Calculated results with some random noise added

formula & space group & system & method & remark & result \\
\hline
β-Si3N4 & - & substitutional Mg on the Si site paired with substitutional Al on the Si site at nearest-neighbour distance & approximate HSE06 & - & binding energy (positive if they attract) (Al_Si(-1) + Mg_Si(-1) → Al_Si–Mg_Si(-2)) -0.8 eV \\
alpha-quartz GeO2 & P3121 & nearest-neighbor pair of a missing germanium atom and phosphorus at a germanium site & approximate HSE06 & P_Ge–v_Ge(-3) may not be converged; P_Ge–v_Ge can rearrange into a lower defect; the host may rearrange around P_Ge(-1); v_Ge(-4) may not be converged; v_Ge can rearrange into a lower defect & binding energy (Fermi level at the conduction band's bottom) 2.3 eV \\